Rough figures, taken from calculations and perturbed at random

approximate HSE06 run on ferroelectric orthorhombic HfO2, single F atom replacing O and Sr on the Hf sublattice side by side finished: binding energy (positive if they attract) (between neutral defects) = 4.74 eV